Machine-learning estimates, not calculations

Pnma Cr3C(001) on Pm-3m HoRh(111) was studied in estimated r2SCAN+rVV10, where its W_sep equals 4.04 J/m2.